The (11$\bar{2}$0) facet of scandium hafnium nitride (ScHf$_{2}$N) in R3m was studied in ML-PBEsol, where its WF equals 3.40 eV.

Within ML-r2SCAN, the (10$\bar{1}$) facet of hafnium zinc phosphide (Hf$_{2}$ZnP) in P2$_{1}$/m is found to have a WF of 4.17 eV.